Machine-learning estimates, not calculations

crystal & method & remark & work of separation [J/m²] \\
\hline
LaCuO3(01-12)/NiSi2(110) interface & ML-estimated r2SCAN+rVV10 & - & 4.42 \\
LaTe(100)/NdCd(111) interface & ML-estimated r2SCAN+rVV10 & - & 1.2 \\
IrSi(010)/CaMg2N2(0001) interface & ML-estimated r2SCAN+rVV10 & this method failed a lab check: work of separation & 1.67 \\
F-43m Li2AgSb(110) on P3221 CaIr2P2(10-10) & ML-estimated r2SCAN+rVV10 & - & 1.46 \\